Surrogate-model predictions

{"compound": "Si", "system": "Se_Si–Mn_i", "method": "estimated HSE", "binding energy (positive if they attract) (Fermi level at the valence band's top) [eV]": -0.53}
{"compound": "rutile TiO2", "system": "C_O–Mg_Ti", "method": "ML-HSE", "binding energy (positive if they attract) (C_O(-2) + Mg_Ti(-2) → C_O–Mg_Ti(-4)) [eV]": -0.67}
{"compound": "cubic ZnS", "system": "As_S–Hf_Zn", "method": "ML-predicted HSE", "binding energy (positive if they attract) (As_S(-1) + Hf_Zn(0) → As_S–Hf_Zn(-1)) [eV]": 0.38}
{"compound": "zinc-blende CdTe", "space_group": "F-43m", "system": "Hf on Cd's site next to Sc on Cd's site", "method": "surrogate HSE", "binding energy (positive if they attract) (Fermi level at the valence band's top) [eV]": -0.47}